Read every value below as a machine-learned estimate of what the stated method would give, not as a calculation or measurement. Some random noise has been added.

The table lists the ML-estimated r2SCAN relaxed adhesion energy (work per area to split the interface, minimized over which surface keeps the impurity) for Co-ended FeSi-type CoSi(111) coated with W(110), with 9.0 atoms/nm² of B at the boundary (remark: not checked against measurements) as 3.72 J/m².
Applied to RuAl(110) bonded to ReB2(10-10) (rhenium diboride structure) with 1.3e15 Ti atoms per square centimetre in between (remark: not checked against measurements), ML-estimated r2SCAN gives the work of separation after relaxation as 4.8 J/m2.
For a film of NiAl(110) on ZrC(001) (rock salt structure) with B at a coverage of 0.33 ML at the interface (remark: this method has passed no lab check, and failed one on pairs that react), ML-estimated r2SCAN+rVV10 gives the work of separation after relaxation as 3.7 J/m².
Using ML-estimated r2SCAN+rVV10, we find that the work of separation for an interface holding 13.2 Cl atoms per square nanometre between Tl(0001) and ZrC(001) (rock salt structure) (remark: this method has passed no lab check, and failed one on pairs that react) is about 0.9 J/m².
As for Cr(110)/CrB-type NbB(111) with 3.2 atoms of B per square nanometre between film and substrate (remark: not checked against measurements), the interfacial work of separation with ML-estimated r2SCAN comes out at about 5.20 J/m².
The ML-estimated r2SCAN+rVV10 data give the relaxed work of separation (impurity left on the energetically preferred surface) for CuPd(110) on bixbyite-type In2O3(110) with 1.1e15 atoms/cm² of C where the two meet (remark: this method failed a lab check: a work of adhesion's change between two substrates) as 1.1 J/m².
In this work, the separation energy per unit area (after relaxation, impurity kept on the side that minimizes the energy) for an interface holding 1/4 ML of F between Cu(111) and Si-ended W5Si3(110) (W5Si3 structure) (remark: this method has passed no lab check, and failed one on pairs that react) at the ML-estimated r2SCAN+rVV10 level is 1.5 J/m².
In the ML-estimated r2SCAN description of Au(001) in contact with B-ended NbB2(0001) (aluminium diboride structure) across an interface containing S impurities at 4.0e14 cm⁻² (remark: not checked against measurements), the film-substrate work of separation (including relaxation, with the impurity remaining on the surface where it is more stable) is 0.8 J/m2.
In ML-estimated r2SCAN, the relaxed work of adhesion associated with the Sr(001)/LaScO3(100) (orthorhombic perovskite structure) stack with 2.00 ML of F between the layers (remark: not checked against measurements) is about 1.13 J/m².
